Values estimated by a neural network for known or invented materials

SrAgSeF [P4/nmm, no. 129] by ML-DFT-r2SCAN -> hole effective mass m$_p$* 0.93 mₑ